* HfTiB3 (hafnium titanium boride) (Cmcm, orthorhombic): ML-r2SCAN least unscreened plasma energy over polarisations 3.4 eV
* IrSnS3 (iridium tin sulfide) (P2_1/m, monoclinic): ML-r²SCAN+rVV10 least unscreened plasma energy over polarisations 1.2 eV
* Ga3Pd4Sn4 (Immm): ML-r2SCAN least unscreened plasma energy over polarisations 4.6 eV
* Co-W-Ga compound Co2WGa (P4/mmm, tetragonal): ML-r2SCAN least unscreened plasma energy over polarisations 3.9 eV